Within ML-r2SCAN, a neutral Ir vacancy in Ta2Ir (space group Pbca) (Ir-rich) is found to have a formation enthalpy of 4.33 eV. Within ML-RPBE, the (001) surface of Sn8Al4SiAs11 (space group Cm) is found to have an E_ads(H) from RPBE of -0.28 eV. CaRu2H6(010) (space group Pnma, no. 62) (from the bulk band edges) was studied in ML-HSE06, where its E_vac − E_VBM equals 4.80 eV. Mg4AlZn3Ru3Au4 (space group Imma, no. 74) was studied in ML-r2SCAN, where its electrical resistivity at 300 K equals 17.6 μΩ·cm. amorphous Zn77N13H10 at 2.191 g/cm³ was studied in ML-r2SCAN (remark: a learned potential made the glass), where its low-frequency dielectric constant equals 16.8. Within ML-r2SCAN+rVV10 with HSE06 band edges, the single-layer InSe/RhTe2 interface (remark: this method failed a lab check) is found to have a barrier height ΦBn of 0.86 eV. Within ML-r2SCAN, BaSiPd3Au4(510) (space group C2/m, no. 12) is found to have a work function φ of 4.12 eV. Within ML-HSE06, H on O's site in AgCuGa2O4 (space group P-6m2) (remark: further charges may be stable) is found to have a trap level Et − Ev (+/0) of 0.97 eV. SrIn2Sn (space group P21/m, no. 11) was studied in ML-r2SCAN, where its plasma frequency equals 3.25 eV. Within ML-r2SCAN, Ho9Ta5In3C7N(100) (space group Pm-3m, no. 221) is found to have a work function φ of 3.41 eV. Within ML-r2SCAN, WRh5Pt6 (space group Pmn21) is found to have a predicted bandgap energy of 0.00 eV. Within ML-r2SCAN+rVV10, Rb3Tl3SrBr8 (space group R-3m, no. 166) is found to have an electron effective mass m* of 0.60 m_e.